# ML estimates for real and hypothetical materials

| crystal | theory | remark | effective work function (EWF) [eV] |
|---|---|---|---|
| a-Al2O3 with a Ta3In metal gate | ML-r2SCAN meta-GGA | a learned potential made the glass; this method failed a lab check | 4.02 |